Estimated by a model fitted to DFT

Formula, Space group, Case, Theory, Remark, Result
cubic Sc2O3, Ia-3, Ti on Sc's site next to interstitial H, surrogate HSE, -, binding energy for (Ti_{Sc}–H_{i})⁰ formed from Ti_{Sc}⁺ + H_{i}⁻ (> 0 is attractive) 0.78 eV
ZnTe, "F-43m, cubic", "cobalt hopping between interstitial positions, zinc-blende, net charge 0", estimated r²SCAN, -, migration barrier 0.29 eV
YOF, "R-3m, rhombohedral", "silicon hopping between interstitial positions, rhombohedral, net charge 0", estimated r²SCAN, -, migration barrier 1.27 eV
2H-WSe2, "P63/mmc, hexagonal", Cu_{i}–Co_{i} complex, ML-estimated HSE, -, binding energy for (Co_{i}–Cu_{i})⁺ formed from Co_{i}⁺ + Cu_{i}⁰ (> 0 is attractive) 0.15 eV
HfZrO4, "Pc, monoclinic", "Na_{i}–Ge_{Hf} complex, an ordered alloy", estimated HSE, shallow levels aren't counted, (+/-) defect level below the bottom of the conduction band 1.52 eV
wurtzite GaN, -, Te_{N}–Fe_{Ga} complex, estimated HSE, -, binding energy for neutral pair from neutral constituents (> 0 is attractive) 1.55 eV
rock-salt MgO, -, Sb_{Mg}–C_{Mg} complex, ML-estimated HSE, shallow levels aren't counted, (+/0) defect level above the top of the valence band 4.77 eV
3C-SiC, -, Ru_{C}–C_{Si} complex, ML-HSE, -, binding energy for (C_{Si}–Ru_{C})³⁺ formed from C_{Si}⁰ + Ru_{C}³⁺ (> 0 is attractive) 1.91 eV